Compound, Space group, Functional, Lowest photon energy with direct absorption coefficient α_dir ≥ 1 μm⁻¹ [eV]
KNa3In2As2 (potassium sodium indium arsenide), "Pm, No. 6", ML-r²SCAN shifted to the HSE06 gap, 0.65